# Neural-network predictions for materials that may not exist

| crystal | space group | case | functional | remark | result |
|---|---|---|---|---|---|
| Sn$_{0.09375}$Si$_{0.90625}$/Ga$_{0.5625}$Al$_{0.4375}$As heterojunction on GaAs(001) | - | - | ML-HSE06 + SOC | this method failed a lab check | conduction band offset ΔE$_c$ (positive if lower in Si$_{0.90625}$Sn$_{0.09375}$) 0.69 eV |
| Zr$_8$InPb$_7$O$_{24}$ | P1 | (3 $\bar{1}$ 1) facet | ML-r²SCAN | - | ionization energy 4.86 eV |
| Zn$_5$Pt$_2$La$_5$ | Cmcm | neutral missing Zn atom, Zn-rich conditions | ML-r²SCAN | - | E$_f$ 0.90 eV |
| amorphous Si$_{13}$Ga$_{17}$Ge$_4$Se$_{66}$ | - | - | an ML model of a learned potential | - | ρ$_{mass}$ 3.90 g/cm3 |
| Zr$_2$CaN$_3$ | Immm | (0 1 0) facet | ML-GGA-PBEsol | - | E$_{vac}$ − E$_F$ 2.17 eV |
| amorphous 50ZnO-23.1Al$_2$O$_3$-21.8SiO$_2$-5.1P$_2$O$_5$ (mol%) | - | - | ML-r2SCAN+rVV10 | a learned potential made the glass | energy of formation -2.57 eV atom⁻¹ |
| BiMgCs | P2$_1$3 | Mg$_{\mathrm{i}}$ diffusion, ion charge: 3, path: the easiest | ML-HSE06 on a learned potential's paths | - | barrier height for migration 0.34 eV |
| Mg56Si7CN48 | F222 | - | ML-r²SCAN | without LO-TO splitting | highest Γ-point phonon frequency 921 cm^-1 |
| GaGe2 | Fm-3m | - | ML-PBEsol + SOC | - | intrinsic resistivity at 300 K 17.6 μΩ cm |
| GeO2 | P42/mnm | In on Ge's site | ML-PBE0 | further charges may be stable | trap level E$_t$ − E$_v$ (0/1−) 0.66 eV |
| AgInSe$_2$(110) [I$\bar{4}$2d] with a LiF(100) [Fm$\bar{3}$m] overlayer | - | - | ML-r2SCAN+rVV10 with HSE06 band edges | - | valence band offset ΔE$_v$ (positive if lower in AgInSe$_2$) -4.45 eV |
| orthorhombic scandium(III) molybdate | - | Co-on-O substitution, defect formation energy minimized over growth conditions | ML-r2SCAN with HSE06 band edges | further charges may be stable | midgap formation energy 1.79 eV |
| Pd(111)/Nb$_2$O$_5$(111) (B-type pentoxide type) | - | - | ML-r2SCAN+rVV10 with HSE06 band edges | - | Schottky barrier height for electrons 0.99 eV |
| Cu3PdAl4 | Pmmm | - | ML-r²SCAN | - | shear modulus μ 56 GPa |
| K0.5Ag0.5NbO3/PbZrO3 on SrTiO3(001) | - | - | an ML model of a dielectric-dependent hybrid + SOC | this method failed a lab check | valence band offset ΔE$_v$ (positive if lower in PbZrO$_3$) -0.46 eV |
| Nd$_2$O$_3$ (neodymium sesquioxide) | C2/m | - | ML-r²SCAN | - | α$_V$/3 at room temperature 9.0 ppm/K |